Calculated results with some random noise added

approximate HSE06 gives substitutional Al on the Hf sublattice next to Sr in place of one Hf atom in HfO2 [Pca21] (remark: the host may rearrange around Al_Hf–Sr_Hf(0); the host may rearrange around Al_Hf–Sr_Hf(-1)) a transition level above valence band (0/-1) of 0.67 eV.